Surrogate-model predictions

{"formula": "hexagonal BaAgP(0001) grown on trigonal Nd₂O₂Se(0001)", "xc": "ML-predicted r2SCAN+rVV10", "work of separation W_sep [J m⁻²]": 0.4}
{"formula": "cubic LaCd(111) grown on monoclinic Nb₂O₅(100)", "xc": "ML-predicted r2SCAN+rVV10", "remark": "this method failed a lab check: work of separation", "work of separation W_sep [J m⁻²]": 2.1}
{"formula": "TiSi₂(001) [Cmcm] grown on tetragonal Y₂BiO₂(001)", "xc": "ML-predicted r2SCAN+rVV10", "work of separation W_sep [J m⁻²]": 2.1}
{"formula": "hexagonal Ta₂GaC(0001) grown on cubic YH₂(110)", "xc": "ML-predicted r2SCAN+rVV10", "work of separation W_sep [J m⁻²]": 2.1}
{"formula": "L12 Ni₃Si(110) grown on half-Heusler LiAlGe(110)", "xc": "ML-predicted r2SCAN+rVV10", "remark": "this method failed a lab check: work of separation", "work of separation W_sep [J m⁻²]": 3.5}
{"formula": "L21 Co₂FeAl(111) grown on orthorhombic InVO₄(010)", "xc": "ML-predicted r2SCAN+rVV10", "remark": "this method failed a lab check: work of separation", "work of separation W_sep [J m⁻²]": 1.9}
{"formula": "Pm-3m SrHg(100) on Fm-3m AgBr(100)", "xc": "ML-predicted r2SCAN+rVV10", "remark": "this method failed a lab check: work of separation", "work of separation W_sep [J m⁻²]": 1.5}
{"formula": "tetragonal Zr₉S₂(001) grown on hexagonal TiSe(10-10)", "xc": "ML-predicted r2SCAN+rVV10", "work of separation W_sep [J m⁻²]": 2.4}
{"formula": "orthorhombic Ag₃Sn(100) grown on rhombohedral ZnTiO₃(0001)", "xc": "ML-predicted r2SCAN+rVV10", "remark": "this method failed a lab check: work of separation", "work of separation W_sep [J m⁻²]": 0.9}
{"formula": "cubic MgAu(110) grown on tetragonal Co₂B(110)", "xc": "ML-predicted r2SCAN+rVV10", "work of separation W_sep [J m⁻²]": 3}
{"formula": "R-3m LiRhO2(10-14) on P63/mmc BN(0001)", "xc": "ML-predicted r2SCAN+rVV10", "work of separation W_sep [J m⁻²]": 0.7}
{"formula": "TaN(10−10) (tungsten carbide type) covered by Sr(001)", "xc": "ML-predicted r2SCAN+rVV10", "remark": "this method has passed no lab check, and failed one on pairs that react", "work of separation W_sep [J m⁻²]": 1.9}
{"formula": "Fm-3m Co(111) on Fm-3m PaN(111)", "xc": "ML-predicted r2SCAN+rVV10", "work of separation W_sep [J m⁻²]": 5.1}
{"formula": "P4/nmm InBi(001) on P42/ncm AuI(001)", "xc": "ML-predicted r2SCAN+rVV10", "remark": "this method failed a lab check: work of separation", "work of separation W_sep [J m⁻²]": 0.2}
{"formula": "D03 LaMg₃(110) grown on hexagonal MoS₂(0001)", "xc": "ML-predicted r2SCAN+rVV10", "remark": "this method failed a lab check: work of separation", "work of separation W_sep [J m⁻²]": 1}
{"formula": "rhombohedral RbHoS₂(10-14) grown on cubic InSb(111)A", "xc": "ML-predicted r2SCAN+rVV10", "work of separation W_sep [J m⁻²]": 0.6}
{"formula": "hexagonal LiO(10-12) grown on cubic CsHgF₃(110)", "xc": "ML-predicted r2SCAN+rVV10", "work of separation W_sep [J m⁻²]": 1.2}
{"formula": "Pm-3m NbIr3(111) on Pm-3m YMg(111)", "xc": "ML-predicted r2SCAN+rVV10", "work of separation W_sep [J m⁻²]": 3.7}
{"formula": "F-43m ZnS(100) on P63/mmc WS2(0001)", "xc": "ML-predicted r2SCAN+rVV10", "work of separation W_sep [J m⁻²]": 0.3}
{"formula": "CsCl-type LiTl(111) grown on hexagonal Sr(10-11)", "xc": "ML-predicted r2SCAN+rVV10", "work of separation W_sep [J m⁻²]": 1.5}
{"formula": "Immm Nb3B4(001) on P42/mnm RuO2(100)", "xc": "ML-predicted r2SCAN+rVV10", "work of separation W_sep [J m⁻²]": 4.8}
{"formula": "TaN(11-20) [P-6m2] grown on rock-salt TbN(100)", "xc": "ML-predicted r2SCAN+rVV10", "remark": "this method failed a lab check: work of separation", "work of separation W_sep [J m⁻²]": 2.8}
{"formula": "Cmcm CaAg(010) on Pm-3m MgAu(110)", "xc": "ML-predicted r2SCAN+rVV10", "work of separation W_sep [J m⁻²]": 1.5}
{"formula": "hexagonal Re(10-11) grown on fcc Pt(100)", "xc": "ML-predicted r2SCAN+rVV10", "work of separation W_sep [J m⁻²]": 5.6}
{"formula": "CsCl-type NdHg(110) grown on kagome CoSn(20-21)", "xc": "ML-predicted r2SCAN+rVV10", "work of separation W_sep [J m⁻²]": 2.1}
{"formula": "cubic MgSe(100) grown on cubic SrN₂O₆(100)", "xc": "ML-predicted r2SCAN+rVV10", "work of separation W_sep [J m⁻²]": 0.4}
{"formula": "double perovskite Ca₃WO₆(10-1) grown on zinc-blende BeTe(110)", "xc": "ML-predicted r2SCAN+rVV10", "work of separation W_sep [J m⁻²]": 1.6}
{"formula": "α-Pt₂Si(101) grown on orthorhombic PbBr₂(001)", "xc": "ML-predicted r2SCAN+rVV10", "remark": "this method failed a lab check: work of separation", "work of separation W_sep [J m⁻²]": 0.7}
{"formula": "hexagonal Ho(10-10) grown on CsCl-type PrCd(100)", "xc": "ML-predicted r2SCAN+rVV10", "work of separation W_sep [J m⁻²]": 2.3}
{"formula": "orthorhombic Ru₂Si(001) grown on cubic YPd₃(100)", "xc": "ML-predicted r2SCAN+rVV10", "work of separation W_sep [J m⁻²]": 3.5}
{"formula": "Fm-3m LaS(100) on Pm-3m BaSnO3(100)", "xc": "ML-predicted r2SCAN+rVV10", "remark": "this method failed a lab check: work of separation", "work of separation W_sep [J m⁻²]": 2.7}
{"formula": "cubic Ge(111) grown on rhombohedral BaNiF₆(11-20)", "xc": "ML-predicted r2SCAN+rVV10", "work of separation W_sep [J m⁻²]": 1.8}